Within ML-r2SCAN+rVV10, bilayer ScSe3 (remark: this method failed a lab check) is found to have a reversible work of separation per unit interface area of 0.38 J/m2.
bilayer SiS was studied in ML-r2SCAN+rVV10 (remark: this method failed a lab check), where its reversible work of separation per unit interface area equals 0.28 J/m2.
bilayer Mn2CoSe4 was studied in ML-r2SCAN+rVV10 (remark: this method failed a lab check), where its reversible work of separation per unit interface area equals 0.48 J/m2.
Within ML-r2SCAN+rVV10, bilayer LiNH3Cl (remark: this method failed a lab check) is found to have a reversible work of separation per unit interface area of 0.36 J/m2.
Within ML-r2SCAN+rVV10, bilayer CdAl2S4 (remark: this method failed a lab check) is found to have a reversible work of separation per unit interface area of 0.31 J/m2.
Within ML-r2SCAN+rVV10, bilayer BiBr3 (remark: this method failed a lab check) is found to have a reversible work of separation per unit interface area of 0.18 J/m2.
Within ML-r2SCAN+rVV10, bilayer VNiTe3 (remark: this method failed a lab check) is found to have a reversible work of separation per unit interface area of 0.37 J/m2.
Within ML-r2SCAN+rVV10, bilayer MnBr2 (remark: this method failed a lab check) is found to have a reversible work of separation per unit interface area of 0.20 J/m2.